Machine-learning estimates, not calculations

Calculations on Fm-3m NaCl(110) on Cmcm CaSO4(001) with surrogate r2SCAN+rVV10 yield a work of separation of 0.33 J/m². With surrogate r2SCAN+rVV10, we obtain for Sr(111) on Pd2Si(10−11) (Fe2P structure) (remark: this method has passed no lab check, and failed one on pairs that react) a work of separation of 2.25 J/m². Calculations on the V(111) [Im-3m]/Nb2GaC(0001) [P63/mmc] interface with surrogate r2SCAN+rVV10 yield a work of separation of 4.6 J/m². Calculations on the HfSi(210) [Pnma]/HfSiS(001) [P4/nmm] interface with surrogate r2SCAN+rVV10 yield a work of separation of 1.04 J/m². With surrogate r2SCAN+rVV10, we obtain for the NdSe(100) [Fm-3m]/FeRh(100) [Pm-3m] interface a work of separation of 2.39 J/m². Calculations on the HfIr3(100) [Pm-3m]/NaCl(100) [Fm-3m] interface with surrogate r2SCAN+rVV10 (remark: this method failed a lab check: work of separation) yield a work of separation of 0.99 J/m². With surrogate r2SCAN+rVV10, we obtain for the Mo3B2(201) [P4/mbm]/Ba3MgNb2O9(01-11) [P-3m1] interface (remark: this method failed a lab check: work of separation) a work of separation of 1.61 J/m². Calculations on the TbAs(100) [Fm-3m]/NiMnSb(111) [F-43m] interface with surrogate r2SCAN+rVV10 yield a work of separation of 2 J/m². With surrogate r2SCAN+rVV10, we obtain for the Pm(0001) [P63/mmc]/CdTe(111)A [F-43m] interface (remark: this method failed a lab check: work of separation) a work of separation of 1.86 J/m². Calculations on the WN(10-12) [P-6m2]/MoC(10-10) [P-6m2] interface with surrogate r2SCAN+rVV10 yield a work of separation of 6.87 J/m². With surrogate r2SCAN+rVV10, we obtain for the TiSi2(010) [Fddd]/GeO2(10-11) [P3121] interface (remark: this method failed a lab check: work of separation) a work of separation of 1.69 J/m². With surrogate r2SCAN+rVV10, we obtain for the TiB2(10-12) [P6/mmm]/CuGaO2(01-12) [R-3m] interface (remark: this method failed a lab check: work of separation) a work of separation of 2.99 J/m². Calculations on the Be(0001) [P63/mmc]/SrTe(100) [Fm-3m] interface with surrogate r2SCAN+rVV10 (remark: this method failed a lab check: work of separation) yield a work of separation of 0.66 J/m². With surrogate r2SCAN+rVV10, we obtain for the Mg(10-11) [P63/mmc]/Ni5Ge3(110) [C2] interface a work of separation of 2.42 J/m². Calculations on the ZnAl2O4(111) [Fd-3m]/InF3(01-12) [R-3c] interface with surrogate r2SCAN+rVV10 yield a work of separation of 1.26 J/m². With surrogate r2SCAN+rVV10, we obtain for Ru(0001) on Ti-ended Ti2AlN(0001) (211 MAX structure) (remark: this method has passed no lab check, and failed one on pairs that react) a work of separation of 5.89 J/m². Calculations on the Ni3Si(111) [Pm-3m]/LaPd3(111) [Pm-3m] interface with surrogate r2SCAN+rVV10 yield a work of separation of 3.05 J/m². With surrogate r2SCAN+rVV10, we obtain for the Zr2InN(0001) [P63/mmc]/Mo5Ge3(101) [I4/mcm] interface a work of separation of 4.11 J/m². With surrogate r2SCAN+rVV10, we obtain for the TiTc(110) [Pm-3m]/Te(10-10) [P3121] interface (remark: this method failed a lab check: work of separation) a work of separation of 2.87 J/m². Calculations on the ZrRh3(100) [Pm-3m]/Ru5Si3(010) [Pbam] interface with surrogate r2SCAN+rVV10 yield a work of separation of 4.5 J/m². With surrogate r2SCAN+rVV10, we obtain for the Ti3Al(0001) [P63/mmc]/NbRh3(111) [Pm-3m] interface a work of separation of 5.56 J/m². With surrogate r2SCAN+rVV10, we obtain for the Ru(0001) [P63/mmc]/ZnTiO3(0001) [R-3] interface (remark: this method failed a lab check: work of separation) a work of separation of 1.38 J/m². With surrogate r2SCAN+rVV10, we obtain for P-421m BaS3(100) on P-3m1 Hf2N2S(0001) a work of separation of 0.6 J/m². With surrogate r2SCAN+rVV10, we obtain for the La2O3(0001) [P-3m1]/ThCl4(101) [I41/amd] interface a work of separation of 0.98 J/m². With surrogate r2SCAN+rVV10, we obtain for the MoTe2(001) [P21/m]/NdGa2(0001) [P6/mmm] interface a work of separation of 1.7 J/m². With surrogate r2SCAN+rVV10, we obtain for the InTe(100) [Fm-3m]/Mg(10-10) [P63/mmc] interface a work of separation of 1.04 J/m². Calculations on the Zr2Se(110) [Pnnm]/LaPd3(110) [Pm-3m] interface with surrogate r2SCAN+rVV10 yield a work of separation of 3.13 J/m². Calculations on Pnnm CrB4(101) on Fm-3m HgF2(100) with surrogate r2SCAN+rVV10 (remark: this method failed a lab check: work of separation) yield a work of separation of 3.38 J/m². With surrogate r2SCAN+rVV10, we obtain for the TiB2(10-11) [P6/mmm]/ScRh3(100) [Pm-3m] interface a work of separation of 5.21 J/m². Calculations on Fm-3m Pb(100) on Fm-3m NdN(100) with surrogate r2SCAN+rVV10 (remark: this method failed a lab check: work of separation) yield a work of separation of 0.95 J/m². Calculations on the B6P(10-11) [R-3m]/BiInO3(010) [Pna21] interface with surrogate r2SCAN+rVV10 yield a work of separation of 2.91 J/m². With surrogate r2SCAN+rVV10, we obtain for the CsPbCl3(100) [Pm-3m]/BaO(100) [Fm-3m] interface a work of separation of 0.66 J/m².